- orthorhombic MoO$_3$(100) deposited on orthorhombic La$_3$TaO$_7$(100), coincidence cell 3: ML-r2SCAN+rVV10 (remark: this method failed a lab check) work of separation per unit area 0.6 J/m²
- La2Ti2O5Te2 in I4/mmm, at 300 K: ML-r2SCAN+rVV10 lattice thermal conductivity κ$_l$ in the absence of isotopic disorder 6 W m⁻¹ K⁻¹
- C9H14N2O6 in P21: ML-r²SCAN B$_0$ 17 GPa
- Ga$_2$GeO$_5$ in Cmcm, manganese dopant on a gallium site: ML-r2SCAN with HSE06 band edges (remark: further charges may be stable) (+1/0) charge transition level above the VBM 2.3 eV
- SrN$_3$O$_8$ in P2$_1$/m: ML-r2SCAN, quasi-harmonic to first order r²SCAN orientation-averaged coefficient of linear thermal expansion at 300 K 25 ppm/°C
- pyrochlore Ca$_2$Nb$_2$O$_7$(110)/orthorhombic SrBi$_2$Ta$_2$O$_9$(100): ML-r2SCAN+rVV10 with HSE06 band edges valence band offset (Ca$_2$Nb$_2$O$_7$ relative to SrBi$_2$Ta$_2$O$_9$) 1.2 eV
- Ta$_2$Al$_4$Ni$_3$Au$_9$(101) surface in P$\bar{1}$: ML-RPBE E$_{ad}$ of S using RPBE -1.7 eV
- hexagonal Ru(0001) deposited on orthorhombic Zr$_3$AlN(021): ML-r2SCAN+rVV10 (remark: this method failed a lab check) work of separation per unit area 4.6 J/m²
- Pt(111) on a CaO(110) substrate: ML-r2SCAN+rVV10 with HSE06 band edges Φ$_{Bn}$ 2.8 eV
- TiPtBe4 in F-43m: ML-r²SCAN B$_0$ 174 GPa
- Zr$_3$Sc$_2$Zn$_6$SiC$_5$ in Immm: ML-r2SCAN+rVV10 E$_f$ -0.5 eV per atom
- Na$_2$Sc$_4$O$_7$ in Fdd2, temperature: 300: ML-r²SCAN isotope-pure κ$_{ph}$ at T = 300 K, averaged over directions (BTE, r2SCAN) 4 W m⁻¹ K⁻¹
- melt-quenched amorphous SiO$_{2}$-TiO$_{2}$-MgO-SrO (molar ratio 82:7:5:6): ML-HSE06 (remark: a learned potential made the glass) estimated E$_g$ (with band tails) 4.7 eV
- Ca5Sb2S2 in C2/m, neutral Ca vacancy, Ca-rich: ML-r²SCAN formation energy E$_f$ 3.1 eV
- amorphous Ge47As11S26Se16: ML-r2SCAN+rVV10 (remark: a learned potential made the glass) elastic modulus (E) 36 GPa
- cubic RuTe$_2$, iodine dopant on a tellurium site: ML-DD-RSH-CAM (remark: further charges may be stable) (+1/0) charge transition level above the VBM 0.7 eV
- amorphous B76Sc17Hf7 oxide: ML-r2SCAN+rVV10 (remark: a learned potential made the glass) ρ 2.9 g/cc
- Tb$_{15}$PbO$_{12}$F$_{23}$ in C2: ML-HSE06 (remark: 4f levels left out) estimated energy band gap 5.9 eV
- LaY$_2$In$_3$S$_6$(0001) surface in R$\bar{3}$m: ML-r2SCAN+rVV10 IP 4.9 eV
- CaIrAu$_2$ in P$\bar{3}$m1: ML-PBEsol + SOC bulk resistivity at room temperature 20 micro-ohm cm
- MoCrFe in R-3m, (0001) surface: ML-r²SCAN work function 4.1 eV
- amorphous SiO2/HfO2 with an oxide layer of 75% Y and 25% Lu: ML-r²SCAN (remark: a learned potential made the glass; this method failed a lab check; the HfO2 is largely crystalline) threshold-voltage change (ΔV$_{TH}$) -0.35 V
- In$_{0.25}$Al$_{0.125}$Ga$_{0.625}$N/InGaN (In fraction 0.375) heterojunction, coherently strained to (10$\bar{1}$0)-oriented GaN: ML-HSE06 + SOC (remark: this method failed a lab check) conduction band offset (In$_{0.375}$Ga$_{0.625}$N relative to In$_{0.25}$Al$_{0.125}$Ga$_{0.625}$N) -0.4 eV
- glassy silicon lanthanum oxynitride (Si$_{0.77}$La$_{0.23}$O$_{1.667}$N$_{0.145}$): ML-r²SCAN (remark: a learned potential made the glass) formation energy E$_f$ -2.9 eV per atom